{"formula": "amorphous Ge14Si17Te41Se28", "xc": "ML-r2SCAN+rVV10", "remark": "a learned potential made the glass", "formation energy relative to the pure elements [eV per atom]": -0.12}
{"formula": "Hg3Cu2Na16Rb6P10", "sg": "Cc", "xc": "ML-DFT (r2SCAN)", "r2SCAN electronic dielectric constant": 6.44}
{"formula": "Cd6Zn9K10S20", "sg": "P21/m", "case": "Ce_Zn defect", "xc": "ML-r2SCAN+rVV10 with HSE06 band edges", "remark": "further charges may be stable", "donor level (+/0) above Ev [eV]": 2.76}
{"formula": "amorphous Ta49Mo44Zr7 oxide", "xc": "ML-DFT (r2SCAN)", "remark": "a learned potential made the glass", "static relative permittivity εr": 16.5}
{"formula": "Pr", "sg": "Cmce", "case": "dilute limit of Sr doping", "xc": "ML-r2SCAN+rVV10", "impurity solution energy relative to its pure element [eV]": 0.52}
{"formula": "Cr2PbGeF8", "sg": "Cmmm", "xc": "ML-hybrid DFT (HSE06)", "predicted band gap [eV]": 3.00}
{"formula": "hexagonal VP(10-10) on hexagonal CdSe(11-20)", "xc": "ML-r2SCAN+rVV10 with HSE06 band edges", "remark": "this method failed a lab check", "Schottky barrier Φn [eV]": -0.04}
{"formula": "ErAu on CdTe(001)", "xc": "ML-DFT (r2SCAN)", "interfacial energy γ [J m⁻²]": -0.26}
{"formula": "HgRbCsF6", "sg": "P3m1", "xc": "ML-DFT (r2SCAN)", "hole effective mass mp* [m_0]": 18.9}
{"formula": "amorphous Ge8Si41As45S6 (at.%)", "xc": "an ML model of a learned potential", "volumetric mass density [g/cc]": 3.88}
{"formula": "IrHf5", "sg": "Cmmm", "xc": "ML-DFT (r2SCAN)", "formation energy [eV per atom]": -0.32}
{"formula": "largely disordered Ca3Mo on top of Al2O3, with 7 O/nm² at the interface", "xc": "ML-DFT (r2SCAN)", "remark": "a learned potential made the glass", "rigid work of separation [J m⁻²]": 2.53}